Estimates for ideal, clean interfaces

At the ML-r²SCAN+rVV10 level, a tetragonal TiGa3(112)/rhombohedral CaCN2(01-12) junction (remark: this method failed a lab check: work of separation) shows an ideal work of separation (W_sep) of 0.83 J m⁻².
At the ML-r²SCAN+rVV10 level, a rhombohedral MoB2(10-14)/monoclinic Ba2TiO4(001) junction (remark: this method failed a lab check: work of separation) shows an ideal work of separation (W_sep) of 1.41 J m⁻².
At the ML-r²SCAN+rVV10 level, a cubic Cr(100)/orthorhombic Ni2Ge(001) junction shows an ideal work of separation (W_sep) of 4.07 J m⁻².
At the ML-r²SCAN+rVV10 level, a cubic Rh(111)/cubic SrTl(111) junction shows an ideal work of separation (W_sep) of 2.81 J m⁻².
At the ML-r²SCAN+rVV10 level, an orthorhombic CaAg(111)/tetragonal CdAs2(110) junction (remark: this method failed a lab check: work of separation) shows an ideal work of separation (W_sep) of 1.59 J m⁻².
According to ML-r²SCAN+rVV10, a cubic CeO2(111)/tetragonal CaMoO4(112) junction has an ideal work of separation (W_sep) of 1.37 J m⁻².
At the ML-r²SCAN+rVV10 level, an orthorhombic SrN6(001)/cubic InP(100) junction shows an ideal work of separation (W_sep) of 0.42 J m⁻².
At the ML-r²SCAN+rVV10 level, a cubic Ti3InN(111)/cubic LuIr2(111) junction shows an ideal work of separation (W_sep) of 5.1 J m⁻².
At the ML-r²SCAN+rVV10 level, an orthorhombic Cu3Sn(001)/tetragonal Mo2B(001) junction shows an ideal work of separation (W_sep) of 3.3 J m⁻².
According to ML-r²SCAN+rVV10, an orthorhombic Hf3AlN(001)/monoclinic Ag2SiS3(10-1) junction (remark: this method failed a lab check: work of separation) has an ideal work of separation (W_sep) of 2.39 J m⁻².
According to ML-r²SCAN+rVV10, a hexagonal Li3N(10-10)/cubic CdF2(110) junction has an ideal work of separation (W_sep) of 1.97 J m⁻².
According to ML-r²SCAN+rVV10, a cubic Ti3AlN(100)/orthorhombic SiSe2(010) junction (remark: this method failed a lab check: work of separation) has an ideal work of separation (W_sep) of 2.01 J m⁻².
At the ML-r²SCAN+rVV10 level, Imma BaPbO3(121) on F-43m GaSb(110) shows an ideal work of separation (W_sep) of 1.97 J m⁻².
According to ML-r²SCAN+rVV10, P-6m2 MoC(10-10) on Fm-3m RbBr(110) (remark: this method failed a lab check: work of separation) has an ideal work of separation (W_sep) of 0.41 J m⁻².
At the ML-r²SCAN+rVV10 level, a trigonal Zr5Te6(11-20)/cubic Th(100) junction shows an ideal work of separation (W_sep) of 1.99 J m⁻².
According to ML-r²SCAN+rVV10, Im-3m W(110) on Pnma TiSi(110) has an ideal work of separation (W_sep) of 4.01 J m⁻².
At the ML-r²SCAN+rVV10 level, a tetragonal TiAlN2(110) [rock salt (100)]/tetragonal Ta2B(001) junction shows an ideal work of separation (W_sep) of 3.46 J m⁻².
At the ML-r²SCAN+rVV10 level, a cubic V3Sn(111)/cubic Cs2TeBr6(111) junction (remark: this method failed a lab check: work of separation) shows an ideal work of separation (W_sep) of 1.24 J m⁻².
According to ML-r²SCAN+rVV10, a hexagonal Hf(10-10)/hexagonal Mo2GaC(0001) junction has an ideal work of separation (W_sep) of 4.92 J m⁻².
According to ML-r²SCAN+rVV10, P-3m1 TiTe2(0001) on Fm-3m MgSe(100) (remark: this method failed a lab check: work of separation) has an ideal work of separation (W_sep) of 0.27 J m⁻².
At the ML-r²SCAN+rVV10 level, a cubic TbTe(100)/hexagonal LaSeF(10-12) junction (remark: this method failed a lab check: work of separation) shows an ideal work of separation (W_sep) of 0.91 J m⁻².
At the ML-r²SCAN+rVV10 level, a monoclinic Li3TaO4(001)/cubic RbAu(100) junction shows an ideal work of separation (W_sep) of 0.45 J m⁻².
According to ML-r²SCAN+rVV10, a tetragonal TiAl3(112)/HfO2(011) (Pbca) junction (remark: this method failed a lab check: work of separation) has an ideal work of separation (W_sep) of 1.46 J m⁻².
At the ML-r²SCAN+rVV10 level, Sn(100) in contact with MgGa2O4(001) (remark: this method failed a lab check: a work of adhesion's change between two substrates) shows a separation work of 0.44 J m⁻².
According to ML-r²SCAN+rVV10, a tetragonal WB(112)/cubic LaPt2(100) junction has an ideal work of separation (W_sep) of 3.02 J m⁻².
According to ML-r²SCAN+rVV10, a trigonal La2O3(0001)/tetragonal Sr2TiO4(001) junction has an ideal work of separation (W_sep) of 0.73 J m⁻².
According to ML-r²SCAN+rVV10, Pm-3n Mo3Ge(100) on I-4 Cu2ZnSnSe4(100) (remark: this method failed a lab check: work of separation) has an ideal work of separation (W_sep) of 2.6 J m⁻².
At the ML-r²SCAN+rVV10 level, a trigonal Ta2C(10-10)/orthorhombic Ca2Si(001) junction (remark: this method failed a lab check: work of separation) shows an ideal work of separation (W_sep) of 2.85 J m⁻².
At the ML-r²SCAN+rVV10 level, a rhombohedral MgPdF6(01-12)/rhombohedral InBO3(10-11) junction shows an ideal work of separation (W_sep) of 0.81 J m⁻².
According to ML-r²SCAN+rVV10, F-43m CdTe(111)B on Pn-3m SiC2N4(111) has an ideal work of separation (W_sep) of 0.84 J m⁻².
According to ML-r²SCAN+rVV10, Pm-3m TiRu(100) on Pnma Sr3SiO(010) (remark: this method failed a lab check: work of separation) has an ideal work of separation (W_sep) of 1.46 J m⁻².
At the ML-r²SCAN+rVV10 level, P63/mmc Mg(10-11) on Pm-3m CoGa(110) shows an ideal work of separation (W_sep) of 2.2 J m⁻².